Provenance: each value below was estimated by a machine-learned model emulating the named method, and none was calculated or measured. Some random noise has been added.

Estimated HSE06 puts the neutral-pair binding energy (positive when the pair is more stable than its separate neutral parts) for SiGe, ordered as zinc blende (the real alloy is random) containing substitutional Pd on the Si site and an interstitial C atom as nearest neighbours at 1.9 eV.
Here the bulk-to-interface transfer energy (dopant energy at the best interface site minus that in the semiconductor) for one Zr atom in an interstitial position located at the Ge(111)/NiSi2 (fluorite type) boundary (remark: an idealized interface) is given by estimated r2SCAN as -2.41 eV.
The estimated r2SCAN prediction for the interface segregation energy of interstitial vanadium at the plane of contact between NiAl and Ge(110) (remark: an idealized interface) is -2.61 eV.
If you need the relaxed separation work (lower of the values for leaving the impurity on the film or on the substrate) for Pt(111)/RuO2(110) (rutile structure) with an amount of H equivalent to 1/3 ML between film and substrate (remark: not checked against measurements), estimated r2SCAN gives 0.81 J/m².
What does estimated HSE06 give for the pairing energy (isolated neutral defects minus neutral pair, positive if bound) of one Li atom in an interstitial position paired with La at a site normally held by Ge at nearest-neighbour distance in germanium? 1.5 eV.
We consider the S interstitial at the boundary between Si(111) and a film of Hf3Si2 (U3Si2 type) (remark: an idealized interface), for which the estimated r2SCAN segregation energy is about -2.4 eV.
We consider C on the O sublattice and Cu at a site normally held by Si in adjacent positions in the SiO2 lattice, for which the estimated HSE06 binding energy (neutral pair relative to its separate neutral parts, positive if bound) is 2.78 eV.
If estimated HSE06 is used for an empty As lattice site and Ni occupying one B site on neighbouring sites in BAs, the resulting association energy (energy released on pairing, with all species neutral) is about 2.58 eV.
The table lists the estimated HSE06 defect-defect binding energy for a complex of Fe substituting for Ge and one Sc atom in place of a host Ge atom at nearest-neighbour separation in SiGe, ordered as zinc blende (the real alloy is random) (remark: all defects neutral) as 1.0 eV.
The estimated r2SCAN result for the segregation energy (minimum dopant energy over interface sites minus its energy within the semiconductor) of the Zr_i defect at the interface of Si(001) with an overlayer of Yb (remark: an idealized interface) is -0.4 eV.
With estimated r2SCAN+rVV10, the work of separation (relaxed separated slabs minus the joined interface, per unit area, with the impurity on its preferred side) for MgF2(100) (rutile structure) covered first with 0.62 ML of Cr and then with NiAl(110) (remark: this method failed a lab check: a work of adhesion's change between two substrates) is 0.6 J/m².
The estimated r2SCAN+rVV10 prediction for the relaxed work of separation of the TiAl(101)/HfO2(-111) (baddeleyite structure) interface with 0.20 ML of C (remark: this method failed a lab check: a work of adhesion's change between two substrates) is about 1.77 J/m².
When one F atom in place of a host N atom and the Ag_i defect side by side in BN (F-43m) is treated with estimated HSE06, the binding energy (drop in energy from two distant neutral defects to one neutral pair) is 3.13 eV.
